Properties predicted by machine learning (not calculations):

With ML-PBEsol+U, we obtain for hexagonal potassium mercury fluoride K$_{6}$HgF$_{8}$ in P6 (remark: without LO-TO splitting) a highest Γ-point phonon frequency of 337 cm^-1.

Calculations on triclinic barium titanium nitride Ba$_{5}$Ti$_{2}$N$_{6}$ in P$\bar{1}$ with ML-r2SCAN (remark: without LO-TO splitting) yield a highest Γ-point phonon frequency of 756 cm^-1.

With ML-r2SCAN, we obtain for orthorhombic aluminum nickel oxide Al$_{3}$Ni$_{2}$O$_{5}$ in Imm2 (remark: without LO-TO splitting) a highest Γ-point phonon frequency of 815 cm^-1.

With ML-r2SCAN, we obtain for orthorhombic lithium erbium silver chloride Li$_{2}$Er$_{10}$Ag$_{3}$Cl$_{35}$ in P2$_{1}$2$_{1}$2 (remark: without LO-TO splitting) a highest Γ-point phonon frequency of 351 cm^-1.

Calculations on hexagonal FeLu$_{2}$Se$_{2}$S$_{2}$ in P6$_{3}$/mmc with ML-r2SCAN (remark: without LO-TO splitting) yield a highest Γ-point phonon frequency of 318 cm^-1.

Calculations on monoclinic RuSrF6 in C2, #5 with ML-r2SCAN (remark: without LO-TO splitting) yield a highest Γ-point phonon frequency of 631 cm^-1.

Calculations on Li3In(PO4)2 in Cm with ML-r2SCAN (remark: without LO-TO splitting) yield a highest Γ-point phonon frequency of 1129 cm^-1.

With ML-r2SCAN, we obtain for orthorhombic barium gallium tantalum oxide Ba$_{4}$GaTaO$_{8}$ in Cmmm (remark: without LO-TO splitting) a highest Γ-point phonon frequency of 746 cm^-1.

Calculations on rhombohedral francium sodium aluminum fluoride Fr$_{2}$NaAl$_{3}$F$_{12}$ in R$\bar{3}$m with ML-r2SCAN (remark: without LO-TO splitting) yield a highest Γ-point phonon frequency of 698 cm^-1.

With ML-r2SCANh, we obtain for monoclinic lanthanum indium selenide La$_{3}$In$_{5}$Se$_{12}$ in Pm (remark: without LO-TO splitting) a highest Γ-point phonon frequency of 242 cm^-1.

Calculations on rhombohedral TlAs$_{3}$O$_{9}$ in R$\bar{3}$ with ML-r2SCAN+rVV10 (remark: without LO-TO splitting) yield a highest Γ-point phonon frequency of 903 cm^-1.

Calculations on orthorhombic RhSiSbO$_{6}$ in Cmce with ML-r2SCAN (remark: without LO-TO splitting) yield a highest Γ-point phonon frequency of 860 cm^-1.

With ML-r2SCAN+rVV10, we obtain for rhombohedral LaSrAsSe in R3m (remark: without LO-TO splitting) a highest Γ-point phonon frequency of 176 cm^-1.

Calculations on monoclinic potassium praseodymium molybdenum oxide KPrMo$_{2}$O$_{8}$ in C2/c with ML-r2SCAN (remark: without LO-TO splitting) yield a highest Γ-point phonon frequency of 930 cm^-1.

With ML-r2SCAN, we obtain for orthorhombic mercury silver titanium sulfide HgAg$_{2}$TiS$_{4}$ in I222 (remark: without LO-TO splitting) a highest Γ-point phonon frequency of 402 cm^-1.

With ML-r2SCAN, we obtain for monoclinic SnMgTeS$_{6}$ in Pm (remark: without LO-TO splitting) a highest Γ-point phonon frequency of 386 cm^-1.